| crystal | symmetry | case | theory | surface energy [J/m²] |
|---|---|---|---|---|
| Ba$_{2}$Ca$_{2}$SnBi$_{4}$Se$_{12}$ | C2/m | (001) surface | ML-r²SCAN | 0.29 |